ML-r2SCAN gives amorphous silicon-selenium-sulfur (8 at.% Si, 71 at.% Se and 21 at.% S) (remark: a learned potential made the glass) a low-frequency dielectric constant of 6.63.

an ML model of the study of adsorption in HSE06 (starting from r²SCAN's structures) predicts that a (110)-oriented Ti<sub>7</sub>P<sub>6</sub> surface (P-1) has a hybrid-DFT (HSE06) adsorption energy for *H of -0.73 eV.

ML-r²SCAN+rVV10 predicts that C<sub>10</sub>H<sub>14</sub>CoN<sub>8</sub>O<sub>2</sub> (C2/m) has a hole mass of 17.2 m_0.

ML-r2SCAN predicts that NiPd on amorphous ZrO2 with 2 O/nm² between them (remark: a learned potential made the glass; this method failed a lab check) has an effective work function of the metal on the dielectric of 4.96 eV.

ML-r²SCAN+rVV10 gives Sr<sub>2</sub>SBr<sub>2</sub> (Cmcm) a formation energy of -2.42 eV per atom.

ML-r2SCAN predicts that Sb dissolved in Pd at 600 K has a ΔG<sub>seg</sub> at grain boundaries of -0.36 eV.

ML-r²SCAN+rVV10 predicts that Au (111) with a DyCl<sub>3</sub> (021) overlayer, lattice match 3 (remark: this method failed a lab check) has a separation work of 0.41 J m-2.

ML-r2SCAN gives Sm<sub>4</sub>GaS<sub>3</sub> (R-3m) a bulk modulus K of 81 GPa.